P63/mmc Ti3SiC2(10-12) on Pnna GeAsSe(001) by ML-r2SCAN+rVV10 (remark: this method failed a lab check) → work of separation per unit area 1.54 J/m^2
rhombohedral RbTbS2(10-14) on top of cubic AgSbF6(110) by ML-r2SCAN+rVV10 (remark: this method failed a lab check) → work of separation per unit area 0.79 J/m^2
monoclinic ZrSe3(001) on top of cubic Si(111) by ML-r2SCAN+rVV10 (remark: this method failed a lab check) → work of separation per unit area 1.22 J/m^2
cubic Mg2Si(111) on top of cubic AlAs(110) by ML-r2SCAN+rVV10 (remark: this method failed a lab check) → work of separation per unit area 0.73 J/m^2
fcc Ni(111) on top of monoclinic ScAl3N4(010) [wurtzite (11-20)] by ML-r2SCAN+rVV10 (remark: this method failed a lab check) → work of separation per unit area 2.24 J/m^2
R-3m RbLaO2(10-14) on P-43m Cu3TaS4(100) by ML-r2SCAN+rVV10 (remark: this method failed a lab check) → work of separation per unit area 0.96 J/m^2
hexagonal Cr2AlC(0001) on top of B1 NdS(100) by ML-r2SCAN+rVV10 (remark: this method failed a lab check) → work of separation per unit area 2.18 J/m^2
tetragonal RbN3(100) on top of cubic LaZn(111) by ML-r2SCAN+rVV10 (remark: this method failed a lab check) → work of separation per unit area 0.81 J/m^2